Output of a DFT surrogate for known or invented materials (not simulated directly):

[ML-HSE06] amorphous Sb12Ga8S80 (remark: a learned potential made the glass): estimated gap without tail states = 2.07 eV
[ML-HSE06] MgSn3Se4S2Cl2 in P-3m1: estimated band gap = 1.59 eV